# Predictions of a model fitted to DFT for possibly hypothetical materials (not calculations)

Pbcn Mo2C(010) on P4/nmm NaMgAs(001)
functional: ML-r2SCAN+rVV10
remark: this method failed a lab check
W_sep: 1.2 J m⁻²